compound  symmetry  case  theory  remark  result
NdSe2(100) (P2_1/c) grown on Cu2CdGeSe4(001) (I-42m)  -  -  ML-r2SCAN+rVV10 with HSE06 band edges  4f levels left out  hole barrier from NdSe2 into Cu2CdGeSe4 -0.2 eV
hexagonal FeRu4AlP2  #187  -  ML-DFT-r2SCAN  -  B0 231 GPa
melt-quenched amorphous Sb41S32Se27  -  -  ML-r2SCAN+rVV10  a learned potential made the glass  Young's modulus (Y) 19 GPa
tetragonal Ti2InSb3  #115  -  ML-DFT-r2SCAN  -  shear modulus G 55 GPa
Ca2LaTa2BO10  P1  (001) surface, from the bulk band edges  ML-DFT-r2SCAN  -  ionization potential 6.4 eV
NaBa2InO4  P4/mmm  temperature: 300  ML-DFT-r2SCAN  -  κL (avg., isotopically pure, 300 K, r2SCAN-BTE) 2.6 W m-1 K-1
ScB3Te6  C2  -  ML-r2SCAN+rVV10  -  shear modulus G 16 GPa
IrTe2 contact to 1L-GeSe  -  -  ML-r2SCAN+rVV10 with HSE06 band edges  this method failed a lab check  n-type Schottky barrier height 1.5 eV
Cu9Ag3Ge24O8  P4/nmm  (001) surface  ML-DFT-r2SCAN  -  E_ads(H) from r2SCAN -0.1 eV
melt-quenched amorphous MgO/TiO2-doped SiO2 (15 mol% MgO and 3 mol% TiO2)  -  -  ML-DFT-HSE06  a learned potential made the glass  predicted bandgap with tail states 4.8 eV
orthorhombic Ca3Mg4Au4  #71  -  ML-DFT-r2SCAN  -  predicted VBM–CBM gap 0.0 eV
Zr3Cu4Si2 on GaN(000-1)  -  -  ML-r2SCAN with HSE06 band edges  this method failed a lab check  n-type Schottky barrier height 0.8 eV